Estimates, from a fitted model

ML-estimated lattice constant a [Å]
BaBi2PtO5 (P4/mbm, #127) is 7.70
SrNi1.66Co0.34As2 (I4/mmm, #139) is 4.075
LiSnPt2 (Fm-3m) is 6.234
Nd2AsO2 (I4/mmm, #139) is 3.969
Ba2FeO3 (P-3m1, #164) is 4.628
Zr3Cu3O (Fd-3m) is 10.98
C15 CeOs2 is 7.53
Na2SnIr (Fm-3m, #225) is 6.87
Pr3Fe2Sb3O14 (R-3m, #166) is 6.70
CeMnSb0.98As0.02O (P4/nmm, #129) is 4.195
H6RhO2 (Ia-3, #206) is 7.09
CrF (R-3m) is 3.815
AsH3OF6 (I2_13, #199) is 9.05
YPPt (F-43m, #216) is 5.041
NaZnMnP2O11 (P6_1, #169) is 7.50
GdSn6As6 (P6/mmm, #191) is 6.55
HoNi2Mn2Si (I4/mmm) is 6.093
TaCu3O4 (P-43m, #215) is 4.805
HoNi4Au (P6/mmm) is 5.335
HfN0.658O0.282 (Fm-3m, #225) is 4.601
GdAg5 (P6/mmm) is 5.747
BiClSe (P213) is 4.673
Co2Cu0.61Ni0.39Se4 (Fd-3m, #227) is 10.33
LaVPb (P63mc) is 5.158